Estimated by a model fitted to DFT

HfO4Zr in Pc, Fe_Zr–Si_Zr, chemically ordered alloy by surrogate hybrid DFT (HSE06) => complex binding energy for neutral defects (energy cost of separating the pair) 0.37 eV
diamond cubic Si in Fd-3m, interstitial Li next to interstitial Li by ML-predicted hybrid DFT (HSE06) => complex binding energy for E_F at the CBM (energy cost of separating the pair) -0.03 eV
4H-SiC in P63mc, Al on Si's site next to As on C's site by ML-predicted hybrid DFT (HSE06) => complex binding energy for neutral defects (energy cost of separating the pair) 3.51 eV
alpha-quartz O2Si in P3_221, Be_i–H_i by estimated hybrid DFT (HSE06) => complex binding energy for neutral defects (energy cost of separating the pair) 1.63 eV
monoclinic O2Zr, S_O–Si_Zr by estimated hybrid DFT (HSE06) => complex binding energy for (S_O-Si_Zr)²⁻ from S_O⁰ + Si_Zr²⁻ (energy cost of separating the pair) 0.83 eV
α-Al2O3 in R-3c, Se on O's site next to interstitial N by ML-predicted hybrid DFT (HSE06) => complex binding energy for (Se_O-N_i)⁰ from Se_O⁰ + N_i⁰ (energy cost of separating the pair) 0.14 eV
monoclinic HfO2 in P2_1/c, As_O–Fe_i by surrogate hybrid DFT (HSE06) => complex binding energy for neutral defects (energy cost of separating the pair) 2.11 eV
zinc-blende GaAs in F-43m, C on As's site next to interstitial vanadium (V, which isn't a vacancy) by surrogate hybrid DFT (HSE06) => complex binding energy for E_F at midgap (energy cost of separating the pair) 0.64 eV
beta-Ga2O3, Hf_Ga–Na_i by ML-hybrid DFT (HSE06) => complex binding energy for (Hf_Ga-Na_i)²⁺ from Hf_Ga⁺ + Na_i⁺ (energy cost of separating the pair) -0.34 eV
wurtzite AlN, As_Al–Mg_Al by estimated hybrid DFT (HSE06) => complex binding energy for (As_Al-Mg_Al)⁺ from As_Al²⁺ + Mg_Al⁻ (energy cost of separating the pair) 1.16 eV
2H-MoS2, Cl_i–Cr_i by ML-predicted hybrid DFT (HSE06) => complex binding energy for (Cl_i-Cr_i)⁺ from Cl_i⁰ + Cr_i⁺ (energy cost of separating the pair) 0.99 eV
hexagonal boron nitride, pair made of Cu substituting for B and Sn substituting for B by ML-predicted hybrid DFT (HSE06) => complex binding energy for neutral defects (energy cost of separating the pair) 3.57 eV
zircon-type HfO4Si, Ti_Hf–Cu_i by ML-hybrid DFT (HSE06) => complex binding energy for (Ti_Hf-Cu_i)⁻ from Ti_Hf⁻ + Cu_i⁰ (energy cost of separating the pair) 1.63 eV
wurtzite GaN in P63mc, vacancy of Ga next to interstitial K by ML-predicted hybrid DFT (HSE06) => complex binding energy for (V_Ga-K_i)⁰ from V_Ga⁻ + K_i⁺ (energy cost of separating the pair) 1.95 eV